ML-DFT-r2SCAN predicts that tetragonal NiPt₁₅Si₈ (I4̄m2) has a transverse sound speed of 2.16 km/s.

ML-DFT-r2SCAN predicts that orthorhombic SmMnAlGe (Cmcm) has a transverse sound speed of 2.95 km/s.

ML-r²SCAN+rVV10 gives trigonal Zn₂In₂S₅ (P3̄m1) a transverse sound speed of 2.07 km/s.

ML-DFT-r2SCAN gives monoclinic Y₈Zn₂Sn (C2/m) a transverse sound speed of 2.15 km/s.